Predictions of a model fitted to DFT for real and hypothetical materials (not simulated directly):

ML-r2SCAN and HSE06 run on Ge₂SiO₆ (space group C2/c, No. 15) finished: optical permittivity ε_opt = 2.45
ML-r2SCAN run on KBe₆Y₁₁O₂₄ (space group C2/m, No. 12) finished: electronic contribution to the dielectric constant from r2SCAN = 3.70
ML-r2SCANh run on AgInGeS₃ (space group Cmcm, No. 63) finished: optical permittivity ε_opt = 8.7
ML-HSE06 run on SnRuSbO₆ (space group P4₂nm, No. 102) finished: optical permittivity ε_opt = 4.83
ML-r2SCAN run on Bi₂(SO₄)₃ (space group R3̄, No. 148) finished: optical permittivity ε_opt = 3.07
ML-HSE06 run on Cs₂Pb₂Te₃ (space group I2₁3, No. 199) finished: optical permittivity ε_opt = 7.32
ML-r2SCANh run on Mg₃Ge₂O₇ (space group P2₁/c, No. 14) finished: optical permittivity ε_opt = 2.91
ML-r2SCAN run on Ba₉Mo₁₄PNO₅₂ (space group P2₁, No. 4) finished: electronic contribution to the dielectric constant from r2SCAN = 3.33
ML-HSE06 run on Mg₁₂NbCr₂Sb₂N₁₇ (space group P1̄, No. 2) finished: optical permittivity ε_opt = 6.24
ML-r2SCAN run on BaZnOTe (space group R3m, No. 160) finished: optical permittivity ε_opt = 5.47
ML-HSE06, on the structure from r2SCAN+U run on Mg₃₀MnFeO₃₂ (space group Pmmm, No. 47) finished: optical permittivity ε_opt = 3.09
ML-r2SCAN run on GaNb₃O₉ (space group Pmc2₁, No. 26) finished: electronic contribution to the dielectric constant from r2SCAN = 5.05